compound  symmetry  functional  static dielectric constant
Y7ScNb8O32  C2  ML-r2SCAN+U  22.9
CaCuP2O7  P2_1/c  ML-r2SCAN and HSE06  7.5
Nb2P4O15  P2_1  ML-r2SCANh  7.8
HfTiTa2O6N2  P-1  ML-r2SCAN  30.3
Ac4Bi2O9  P1  ML-r2SCAN  15.3
Ba4NiSn6MoO19  C2/m  ML-r2SCAN  13.3
Ba2Hf3In7IO12  R-3m  ML-r2SCAN and r2SCAN+rVV10  21.7
C6H7N3O2  P2_1/c  ML-r2SCANh  4.14